Calculated results with some random noise added

crystal	symmetry	case	method	remark	result
zinc-blende SiGe	F-43m	P on Si's site next to P on Si's site, an ordered alloy	approximate HSE06	P_Si–P_Si(+2) can rearrange into a lower defect; P_Si–P_Si can rearrange into a lower defect	(2+/+) level's depth below the conduction band minimum 0 eV
monoclinic ordered Hf0.5Zr0.5O2	Pc, No. 7	V(Zr)–Ta(Hf), ordered mixed crystal	approximate HSE06	Ta_Hf–v_Zr can rearrange into a lower defect	(−/3−) level's depth below the conduction band minimum 3.97 eV